AgBi₂SbS₅ [Cmc2₁], point defect V_Bi, in the growth that favours it most / ML-r2SCAN with HSE06 band edges (remark: further charges may be stable) / defect formation energy at mid-gap: 0.6 eV
ScSb₃Te₆ [R3̄m], point defect Bi_Sc, in the growth that favours it most / ML-r2SCAN+rVV10 with HSE06 band edges (remark: further charges may be stable) / defect formation energy at mid-gap: 0.0 eV
SeS [P212121], Cl on S's site, in the growth that favours it most / ML-r2SCAN+rVV10 with HSE06 band edges (remark: further charges may be stable) / defect formation energy at mid-gap: 1.2 eV
AlZn4AsS4 [P21], interstitial S, in the growth that favours it most / ML-r2SCAN with HSE06 band edges (remark: further charges may be stable) / defect formation energy at mid-gap: 2.9 eV